compound & space group & theory & Young's modulus [GPa] \\
\hline
hexagonal IrTl$_{3}$ & P6$_{3}$/mmc, hexagonal & ML-DFT (r2SCAN) & 35.9 \\